At the ML-DFT-r2SCAN level, NbSn<sub>2</sub> on a BAs(110) substrate shows an interface energy of 1.24 J/m².

According to ML-DFT-r2SCAN, MgAu on an InAlAs<sub>2</sub>(001) substrate has an interface energy of 0.60 J/m².